crystal	symmetry	theory	result
Zn3Cu7	Im-3m	ML-DFT-r2SCAN	room-temperature resistivity 3.99 μΩ cm
Sc₁₅Si₉C	P6₃mc, hexagonal	ML-DFT-r2SCAN	modulus of rigidity 67 GPa